Estimated by a model fitted to DFT

[ML-estimated HSE06] cubic diamond (carbon), manganese–strontium defect pair (Mn(i)–Sr(C)) (remark: shallow levels aren't counted): ε(0/-) − Ev = 3.47 eV
[estimated HSE06] anatase (titania), silicon–carbon defect pair (Si(Ti)–C(O)) (remark: shallow levels aren't counted): ε(4+/2+) − Ev = 3.18 eV
[ML-HSE06] alpha-quartz silicon dioxide in P3221, #154, aluminum–silver defect pair (Al(Si)–Ag(Si)) (remark: shallow levels aren't counted): ε(3-/4-) − Ev = 5.23 eV
[ML-predicted HSE06] elemental silicon, phosphorus–calcium defect pair (P(Si)–Ca(Si)) (remark: shallow levels aren't counted): ε(+/0) − Ev = 0.34 eV
[estimated HSE06] gallium(III) nitride, tellurium–fluorine defect pair (Te(N)–F(N)) (remark: shallow levels aren't counted): ε(3+/+) − Ev = 1.91 eV
[ML-estimated HSE06] CuAu-I ordered InGaAs2 in P-4m2, #115, zirconium–iron defect pair (Zr(In)–Fe(Ga)), an ordered alloy (remark: shallow levels aren't counted): ε(+/0) − Ev = 0.11 eV
[ML-HSE06] monoclinic zirconium oxide, magnesium–copper defect pair (Mg(Zr)–Cu(Zr)) (remark: shallow levels aren't counted): ε(0/-) − Ev = 0.93 eV
[ML-predicted HSE06] indium gallium zinc oxide in P2/m, #10, fluorine–barium defect pair (F(i)–Ba(Ga)), an ordered alloy (remark: shallow levels aren't counted): ε(+/0) − Ev = 0.54 eV
[ML-HSE06] m-hafnium dioxide, beryllium–barium defect pair (Be(Hf)–Ba(Hf)) (remark: shallow levels aren't counted): ε(3-/4-) − Ev = 2.68 eV
[ML-HSE06] α-aluminium oxide, fluorine–calcium defect pair (F(i)–Ca(Al)) (remark: shallow levels aren't counted): ε(+/0) − Ev = 0.57 eV
[estimated HSE06] C-type scandium(III) oxide, rhenium–chlorine defect pair (Re(Sc)–Cl(O)) (remark: shallow levels aren't counted): ε(2+/+) − Ev = 3.73 eV
[ML-estimated HSE06] beta-gallia in C2/m, #12, iron–niobium defect pair (Fe(i)–Nb(Ga)) (remark: shallow levels aren't counted): ε(2+/+) − Ev = 3.14 eV
[estimated HSE06] indium(III) phosphide, zinc–fluorine defect pair (Zn(In)–F(P)) (remark: shallow levels aren't counted): ε(+/-) − Ev = 1.33 eV
[surrogate HSE06] aluminium nitride, tin–carbon defect pair (Sn(Al)–C(Al)) (remark: shallow levels aren't counted): ε(+/0) − Ev = 3.38 eV
[ML-HSE06] wurtzite ZnO in P63mc, Hf on Zn's site next to Nb on Zn's site (remark: shallow levels aren't counted): ε(3+/2+) − Ev = 2.14 eV
[surrogate HSE06] sinoite (disilicon dinitride oxide), magnesium–calcium defect pair (Mg(Si)–Ca(Si)) (remark: shallow levels aren't counted): ε(+/0) − Ev = 0.55 eV
[estimated HSE06] hafnium zirconate in Pc, #7, antimony–rhenium defect pair (Sb(Zr)–Re(Hf)), an ordered alloy (remark: shallow levels aren't counted): ε(3-/4-) − Ev = 5.19 eV
[ML-predicted HSE06] argutite (germanium oxide), silicon–indium defect pair (Si(O)–In(Ge)) (remark: shallow levels aren't counted): ε(0/-) − Ev = 2.67 eV
[ML-predicted HSE06] rutile stannic oxide, vacancy–beryllium defect pair (V(Sn)–Be(Sn)) (remark: shallow levels aren't counted): ε(+/0) − Ev = 0.55 eV
[estimated HSE06] zirconium orthosilicate in I41/amd, #141, sulfur–oxygen defect pair (S(O)–O(Zr)) (remark: shallow levels aren't counted): ε(3+/2+) − Ev = 1 eV
[ML-estimated HSE06] calcium difluoride in Fm-3m, #225, zinc–carbon defect pair (Zn(Ca)–C(F)) (remark: shallow levels aren't counted): ε(2-/4-) − Ev = 9.2 eV
[ML-HSE06] 2H-molybdenum(IV) sulfide, gallium–fluorine defect pair (Ga(Mo)–F(S)) (remark: shallow levels aren't counted): ε(-/2-) − Ev = 0.5 eV
[ML-predicted HSE06] gallium(III) arsenide, zinc–nickel defect pair (Zn(Ga)–Ni(Ga)) (remark: shallow levels aren't counted): ε(0/-) − Ev = 0.12 eV
[estimated HSE06] tetragonal strontium titanium oxide, carbon–aluminum defect pair (C(Ti)–Al(Ti)) (remark: shallow levels aren't counted): ε(2+/+) − Ev = 0.42 eV
[ML-estimated HSE06] hexagonal lanthanum(III) oxide in P-3m1, #164, zirconium–tin defect pair (Zr(La)–Sn(La)) (remark: shallow levels aren't counted): ε(2-/4-) − Ev = 4.93 eV
[ML-predicted HSE06] β-Si3N4 in P63/m, Mg on Si's site next to S on N's site (remark: shallow levels aren't counted): ε(+/0) − Ev = 0.67 eV
[estimated HSE06] 2H-WSe2 in P63/mmc, C on W's site next to Zn on W's site (remark: shallow levels aren't counted): ε(0/-) − Ev = 0.41 eV
[ML-predicted HSE06] fluorite cerium(IV) oxide, gallium–carbon defect pair (Ga(O)–C(Ce)) (remark: shallow levels aren't counted): ε(-/3-) − Ev = 2.98 eV
[ML-HSE06] germanium, iron–tin defect pair (Fe(i)–Sn(Ge)) (remark: shallow levels aren't counted): ε(+/0) − Ev = 0.51 eV
[ML-HSE06] rhombohedral lanthanum aluminum oxide, tin–hafnium defect pair (Sn(Al)–Hf(La)) (remark: shallow levels aren't counted): ε(0/-) − Ev = 5.15 eV
[ML-HSE06] h-BN in P63/mmc, N on B's site next to interstitial K (remark: shallow levels aren't counted): ε(+/0) − Ev = 2.91 eV
[ML-estimated HSE06] cuprite (dicopper oxide), silicon–fluorine defect pair (Si(O)–F(O)) (remark: shallow levels aren't counted): ε(+/0) − Ev = 0.87 eV